Estimates, from a fitted model

ML-estimated band gap [eV]:
RbP0.08As0.92O3: 4.83
Co1 P1 Se4 Tl1: 1.58
La4FeSb2S8.5Se1.5: 1.00
Co1 Ge1 P1: 0.36
Mg2AlGaIN3: 3.67
Br7 Dy5 Hg6: 1.22
Cu2CaO2: 3.31
Gd3 Nb1 O7: 3.96
CdSb0.5Bi0.5Br3 (Pnma): 2.31
Bi1 Rh1 S1: 0.48
As2 Bi1 O8 Tb1: 3.71
MgSi0.04N1.96H6Cl2: 6.47
In0.72Al0.28As: 1.02
CdCr2O3.95Se0.05: 2.59
Cl6 Gd1 K2 Li1: 5.93
As1 Sb1 Sr3: 1.18
H3SbCuO5: 3.12
Ti0.96Te0.04O2: 3.13
Cs1 H1 Se1: 3.66
Ag4 Rb1 S4 Sb1: 2.01
Zn0.65Co0.35S: 2.27
LaTlSi0.2Sn0.8Se4: 1.61
Rb2ZrHBr7: 3.44
As1 Rb1 Te2: 0.71